# Learned estimates of DFT results

Q: What does ML-r2SCAN give for Li4Sc3Si2SnS5 (space group P4/nmm)?
A: The K0 is 71 GPa.

Task: estimate the ML-r2SCAN result for AgYSi2O6 (space group C2/c).
Answer: K0 108 GPa

Q: What does ML-r²SCAN+rVV10 give for Ag2 Br2 Cd1 I2 (space group I-4, no. 82)?
A: The K0 is 18.8 GPa.

Q: What does ML-r2SCAN give for In3 Pd1 Pt2 Y3 (space group P-62m, no. 189)?
A: The K0 is 106 GPa.

Task: estimate the ML-r2SCAN result for Ti3NbTc4 (space group I4/mmm).
Answer: K0 228 GPa

Q: What does ML-r²SCAN+rVV10 give for Ba4Li2Tl4SnPd2 (space group Cmmm)?
A: The K0 is 34.0 GPa.

Task: estimate the ML-r²SCAN+U result for Hf3 O8 Sn1 (space group P-43n, no. 218).
Answer: K0 222 GPa

Q: What does ML-r2SCAN give for Ge1 La2 Rh1 (space group P21/m, no. 11)?
A: The K0 is 65 GPa.